A fitted model's guesses for materials that may not exist (not calculations):

GeFe3O5 (Cmcm) | ML-r²SCAN+U | largest phonon band gap 34 cm-1
Ni2 S8 Te3 (C2/c) | ML-DFT (r2SCAN) | largest phonon band gap 10 cm-1
Be3 Cd1 Se4 (P-43m) | ML-DFT (r2SCAN) | largest phonon band gap 140 cm-1
Sc2 Si1 Te1 (P6<sub>3</sub>/mmc) | ML-r²SCAN+rVV10 | largest phonon band gap 17 cm-1
Ca4 Cd1 F10 (I4/m) | ML-r²SCAN+U | largest phonon band gap 0 cm-1
Ba2 Se2 Sn1 Te1 (Fmmm) | ML-r²SCAN+rVV10 | largest phonon band gap 7 cm-1
As4 Ru1 (C2/m) | ML-DFT (r2SCAN) | largest phonon band gap 0 cm-1
Pd2 Rh1 S1 Se4 (P2<sub>1</sub>/c) | ML-DFT (r2SCAN) | largest phonon band gap 16 cm-1
I1 O4 Rb1 (Pnma) | ML-DFT (r2SCAN) | largest phonon band gap 440 cm-1
Rb7AmAu2O5 (P42/n) | ML-DFT (r2SCAN) | largest phonon band gap 135 cm-1
La1 Li1 S2 (R-3m) | ML-DFT (r2SCAN) | largest phonon band gap 2 cm-1
Ag1 Bi1 S4 Sb1 (Imma) | ML-r²SCAN+rVV10 | largest phonon band gap 8 cm-1
Ca2 Ga1 In1 S5 (Cmc2<sub>1</sub>) | ML-r²SCAN+rVV10 | largest phonon band gap 14 cm-1
Ba1 Br2 (P-62m) | ML-r²SCAN+rVV10 | largest phonon band gap 3 cm-1
Al1 Mg1 Ti1 (P6<sub>3</sub>/mmc) | ML-DFT (r2SCAN) | largest phonon band gap 10 cm-1
Al2HgSO3 (Pnma) | ML-r²SCAN+rVV10 | largest phonon band gap 23 cm-1
Ca1 O12 Pt2 Sr7 (R32) | ML-DFT (r2SCAN) | largest phonon band gap 26 cm-1
Ba1 La1 N1 O1 (P-1) | ML-DFT (r2SCAN) | largest phonon band gap 0 cm-1
CsGdZnSe3 (Cmcm) | ML-r²SCAN+rVV10 | largest phonon band gap 7 cm-1
Ir2 Mg1 O4 (I4<sub>1</sub>/a) | ML-DFT (r2SCAN) | largest phonon band gap 44 cm-1
KMgI3 (P63/mmc) | ML-r²SCAN+rVV10 | largest phonon band gap 37 cm-1
Cr1 O4 S1 (Cmcm) | ML-r²SCAN+U | largest phonon band gap 253 cm-1
Y3BeInS7 (P63) | ML-DFT (r2SCAN) | largest phonon band gap 103 cm-1
SrZn(SeO3)2 (C2/c) | ML-DFT (r2SCAN) | largest phonon band gap 169 cm-1